Neural-network predictions for materials that may not exist (not first-principles results).

junction between InGaAs (In content 43.75%) and Zn0.5625Cd0.4375S0.9375Te0.0625, strained to In0.375Al0.625As (001)
functional: ML-HSE06 + spin-orbit coupling
remark: this method failed a lab check
valence band offset ΔE_v (positive if lower in Zn0.5625Cd0.4375S0.9375Te0.0625): 1.0 eV

junction between InGaP (In content 50%) and In0.5Al0.25Ga0.25Sb0.25P0.75, strained to GaAs (110)
functional: ML-HSE06 + spin-orbit coupling
remark: this method failed a lab check
valence band offset ΔE_v (positive if lower in In0.5Al0.25Ga0.25Sb0.25P0.75): -0.5 eV

junction between In0.3125Ga0.6875As0.25Sb0.75 and ZnTe, strained to InP (001)
functional: ML-HSE06 + spin-orbit coupling
remark: this method failed a lab check
valence band offset ΔE_v (positive if lower in ZnTe): 0.7 eV

junction between InGaP (In content 25%) and GaPSb (Sb content 31.25%), strained to Ge (110)
functional: ML-HSE06 + spin-orbit coupling
remark: this method failed a lab check
valence band offset ΔE_v (positive if lower in GaP0.6875Sb0.3125): -0.6 eV

junction between InAlP (In content 31.25%) and GeSn (Sn content 12.5%), strained to Al0.4375Ga0.5625P (110)
functional: ML-HSE06 + spin-orbit coupling
remark: this method failed a lab check
valence band offset ΔE_v (positive if lower in Ge0.875Sn0.125): -1.8 eV

Zn0.5625Cd0.4375Se/Hg0.5Zn0.5Te on CdTe(001)
functional: ML-HSE06 + spin-orbit coupling
remark: this method failed a lab check
valence band offset ΔE_v (positive if lower in Hg0.5Zn0.5Te): -0.6 eV

AlAs/In0.25Al0.75As0.3125P0.6875 on In0.5625Ga0.4375P(001)
functional: ML-HSE06 + spin-orbit coupling
remark: this method failed a lab check
valence band offset ΔE_v (positive if lower in In0.25Al0.75As0.3125P0.6875): 0.1 eV

junction between SiGe (Ge content 53.125%) and Si0.6875Ge0.28125Sn0.03125, strained to Si (001)
functional: ML-HSE06 + spin-orbit coupling
remark: this method failed a lab check
valence band offset ΔE_v (positive if lower in Si0.6875Ge0.28125Sn0.03125): 0.1 eV

junction between CdMgSe (Cd content 31.25%) and In0.875Ga0.125As0.875Sb0.125, strained to Hg0.375Zn0.625Se (001)
functional: ML-HSE06 + spin-orbit coupling
remark: this method failed a lab check
valence band offset ΔE_v (positive if lower in In0.875Ga0.125As0.875Sb0.125): -1.7 eV

GaAs0.8125P0.1875/CdSe on InAs0.5625P0.4375(110)
functional: ML-HSE06 + spin-orbit coupling
remark: this method failed a lab check
valence band offset ΔE_v (positive if lower in CdSe): 0.9 eV

junction between AlGaAs (Al content 75%) and Al0.5625Ga0.4375As0.9375Sb0.0625, strained to GaAs (001)
functional: ML-HSE06 + spin-orbit coupling
remark: this method failed a lab check
valence band offset ΔE_v (positive if lower in Al0.5625Ga0.4375As0.9375Sb0.0625): -0.3 eV

junction between GaAsSb (Sb content 62.5%) and Al0.0625Ga0.9375As0.4375Sb0.5625, strained to InP (001)
functional: ML-HSE06 + spin-orbit coupling
remark: this method failed a lab check
valence band offset ΔE_v (positive if lower in Al0.0625Ga0.9375As0.4375Sb0.5625): 0.1 eV

junction between In0.0625Ga0.9375As0.25P0.75 and GaSb, strained to In0.375Ga0.625P (110)
functional: ML-HSE06 + spin-orbit coupling
remark: this method failed a lab check
valence band offset ΔE_v (positive if lower in GaSb): -1.5 eV

junction between InAlSb (In content 18.75%) and AlAsSb (Sb content 75%), strained to InP (001)
functional: ML-HSE06 + spin-orbit coupling
remark: this method failed a lab check
valence band offset ΔE_v (positive if lower in AlAs0.25Sb0.75): 0.4 eV

junction between InAsP (P content 93.75%) and InGaAs (In content 31.25%), strained to InP (001)
functional: ML-HSE06 + spin-orbit coupling
remark: this method failed a lab check
valence band offset ΔE_v (positive if lower in In0.3125Ga0.6875As): -0.5 eV

junction between AlAsSb (Sb content 75%) and InP, strained to InP (001)
functional: ML-HSE06 + spin-orbit coupling
remark: this method failed a lab check
valence band offset ΔE_v (positive if lower in InP): 0.7 eV